# Approximate values from a learned model for materials that may not exist (not calculations)

R3m GeTe(11-20) on I-42d CuInS2(101) / ML-r2SCAN+rVV10 (remark: this method failed a lab check) / work of separation: 0.59 J/m²